crystal  space group  case  method  remark  result
PbTiBr6  P-3m1  interstitial H atom (H_{i})  an ML model of the study of a defect (r2SCAN+rVV10, against HSE06's band edges)  further charges may be stable  defect formation energy at mid-gap under the most favorable growth conditions 0.99 eV
Zr2CrIn  P4/mmm  -  ML-DFT (PBEsol)  -  electron-phonon resistivity at 300 K 41.4 μΩ cm